Output of a DFT surrogate.

When Pb2AsS [R-3m, #166] is calculated with ML-r2SCAN+rVV10, the avg. Im ε_inter for λ from 800 to 2500 nm is 5.3. When Sc5CoBi2 [P-6m2] is calculated with ML-r2SCAN meta-GGA, the avg. Im ε_inter for λ from 800 to 2500 nm is 25.8. We ran ML-r2SCAN meta-GGA on Zn3GaSn [P63mc, #186] and found that its avg. Im ε_inter for λ from 800 to 2500 nm is 93.5. We ran ML-r2SCAN meta-GGA on Ag6TiF12 [R-3] and found that its avg. Im ε_inter for λ from 800 to 2500 nm is 1.6. When Ti3Ru2IrGa3 [P-62m, #189] is calculated with ML-r2SCAN meta-GGA, the avg. Im ε_inter for λ from 800 to 2500 nm is 25.7. When YNi6As4 [P-6m2] is calculated with ML-r2SCAN meta-GGA, the avg. Im ε_inter for λ from 800 to 2500 nm is 36.4. When Mo4SiB [P4/mcc] is calculated with ML-r2SCAN meta-GGA, the avg. Im ε_inter for λ from 800 to 2500 nm is 46.4. When MnAu3Sn4 [P4/nmm, #129] is calculated with ML-r2SCAN meta-GGA, the avg. Im ε_inter for λ from 800 to 2500 nm is 59.5. We ran ML-r2SCAN meta-GGA on NiMgRhGa [F-43m] and found that its avg. Im ε_inter for λ from 800 to 2500 nm is 21.7. We ran ML-r2SCAN meta-GGA on VFe7 [I4/mmm] and found that its avg. Im ε_inter for λ from 800 to 2500 nm is 39.0. When La4SiC2Te [P-6m2, #187] is calculated with ML-r2SCAN meta-GGA, the avg. Im ε_inter for λ from 800 to 2500 nm is 11.8. When Sr4Zn3Pt [Pmm2, #25] is calculated with ML-r2SCAN meta-GGA, the avg. Im ε_inter for λ from 800 to 2500 nm is 30.4. We ran ML-r2SCAN meta-GGA on Zr5TiCuBiP6 [P-6m2, #187] and found that its avg. Im ε_inter for λ from 800 to 2500 nm is 36.6. We ran ML-r2SCAN meta-GGA on Zn5Ti6Cu [Immm] and found that its avg. Im ε_inter for λ from 800 to 2500 nm is 29.6. We ran ML-r2SCAN meta-GGA on HfNb2Mo [P4/mmm, #123] and found that its avg. Im ε_inter for λ from 800 to 2500 nm is 41.2. We ran ML-r2SCAN meta-GGA on Nb8V21In18Si16 [P6/m, #175] and found that its avg. Im ε_inter for λ from 800 to 2500 nm is 34.2.